ML-r²SCAN+rVV10 gives C6H4FeN3O4Se [P-1] a hole eff. mass of 11.3 m₀. ML-r²SCAN predicts that ordered Rb0.5Na0.5SrF3 [P2_1/c] has a hole eff. mass of 20.8 m₀.